Estimated by a model fitted to DFT

Within estimated HSE06, the N-on-S substitution next to the Cu-on-Mo substitution in 2H-MoS2 in P63/mmc is found to have a binding energy in the neutral charge state of 0.34 eV.
The nearest-neighbour configuration of one Mg atom in place of a host Si atom and Te substituting for N in β-Si3N4 was studied in ML-predicted HSE06, where its binding energy (Fermi level at mid-gap) equals 1.78 eV.
A missing C atom paired with interstitial F in C in Fd-3m was studied in surrogate HSE06, where its binding energy (positive if they attract) (Fermi level at the conduction band's bottom) equals 2.73 eV.
Within estimated HSE06, C on Ge's site next to interstitial N in quartz-type GeO2 is found to have an energy gain upon C_Ge(0) + N_i(-1) → C_Ge–N_i(-1) of 1.4 eV.
Zn in place of one Ga atom beside Se on the P site in zinc-blende GaP was studied in ML-HSE06, where its association energy for Se_P(+1) + Zn_Ga(-1) → Se_P–Zn_Ga(0) equals 0.59 eV.
Within estimated HSE06, the Ca-on-Si substitution and the P_Si substitutional defect on neighbouring sites in silicon is found to have a pair binding energy (Ca_Si(-1) + P_Si(+1) → Ca_Si–P_Si(0)) of 1.26 eV.
Within ML-predicted HSE06, C on Ga's site next to Na on Ga's site in In0.5Ga0.5As, with In and Ga in alternate (001) planes (the real alloy is mostly random) is found to have a binding energy for E_F pinned at the conduction band's bottom of 0.95 eV.
I on the O sublattice with a single Zr interstitial as its nearest neighbour in zircon, ZrSiO4 was studied in estimated HSE06, where its stabilization energy of the pair in I_O(+1) + Zr_i(0) → I_O–Zr_i(+1) equals 1.26 eV.
The Ga_O-Cl_i complex in HfSiO4 in I41/amd was studied in surrogate HSE06 (remark: shallow levels aren't counted), where its +4/+2 thermodynamic level (from VBM) equals 2.14 eV.
Within ML-predicted HSE06, P on B's site next to S on N's site in h-BN in P63/mmc is found to have a charge-neutral pair binding energy of 2.07 eV.
Within ML-predicted r2SCAN, Te migration by the vacancy mechanism in SnO2 in P42/mnm (rutile, on O's site, paired with a vacancy of O, charge 0) is found to have a long-range migration barrier of 3.26 eV.
An Al_Zn substitution next to silicon substituting for oxygen in wurtzite ZnO in P63mc was studied in ML-HSE06, where its binding energy with the Fermi level at mid-gap equals -0.08 eV.
Within estimated HSE06, N substituting for O paired with the Zr vacancy in monoclinic ZrO2 is found to have a binding energy (positive if they attract) (N_O(+1) + v_Zr(-1) → N_O–v_Zr(0)) of 4.45 eV.
Within estimated HSE06, the first-neighbour pair formed by a single N interstitial and a single I atom replacing O in monoclinic HfO2 in P21/c (remark: shallow levels aren't counted) is found to have a transition level above valence band (+6/+4) of 0.49 eV.
I on O's site next to Y on Zr's site in HfZrO4 in Pc (an ordered alloy) was studied in estimated HSE06, where its binding energy of the complex formed via I_O(-1) + Y_Zr(-1) → I_O–Y_Zr(-2) equals 0.23 eV.
Within ML-estimated HSE06, a Cl_Si substitution next to a Ni_i interstitial in 4H-SiC is found to have a binding energy (positive if they attract) (Cl_Si(+2) + Ni_i(+1) → Cl_Si–Ni_i(+3)) of 0.4 eV.